| Formula | Method | Remark | Formation energy [eV/atom] |
|---|---|---|---|
| glassy Al₀.₆₆Si₀.₂₉Sr₀.₀₅O₀.₈₁N₀.₅₄ | ML-r2SCAN meta-GGA | a learned potential made the glass | -2.27 |
| glassy As₂₁Te₇₁Se₈ | ML-r2SCAN+D3 | a learned potential made the glass | 0.12 |
| glassy Ge₁₈Si₁₄Sb₁₆Se₅₂ | ML-r2SCAN+D3 | a learned potential made the glass | -0.19 |
| glassy 46.2SiO₂·38.7SrO·7.5Al₂O₃·7.5TiO₂ | ML-r2SCAN meta-GGA | a learned potential made the glass | -3.16 |